According to ML-r2SCAN meta-GGA, Hf$_2$La$_2$Li$_4$O$_{13}$Ti$_2$ [P2$_1$] has a predicted band gap of 3.5 eV. According to ML-HSE06 hybrid DFT, In$_3$KS$_4$Sb$_2$ [P$\bar{1}$] has an electronic permittivity of 7.4.